Estimated by a model fitted to DFT

Task: estimate the ML-predicted HSE06 result for the Cd_Si-Sr_Si complex in α-quartz SiO2 (remark: shallow levels aren't counted).
Answer: -2/-3 charge-state transition energy above the VBM 4.39 eV

Task: estimate the ML-predicted HSE06 result for Be at a B site paired with Ca in place of one B atom in cubic BN (remark: shallow levels aren't counted).
Answer: -1/-2 charge-state transition energy above the VBM 2.41 eV

Task: estimate the ML-estimated HSE06 result for the C-on-Ti substitution directly beside substitutional Ag on the Ti site in anatase TiO2 (I41/amd) (remark: shallow levels aren't counted).
Answer: transition level for 0/-1 relative to the VBM 1.18 eV

Q: What does ML-predicted HSE06 give for substitutional S on the O site directly beside the Be_i defect in monoclinic HfO2 (P21/c) (remark: shallow levels aren't counted)?
A: The location of ε(+6/+4) above the valence band edge is 1.09 eV.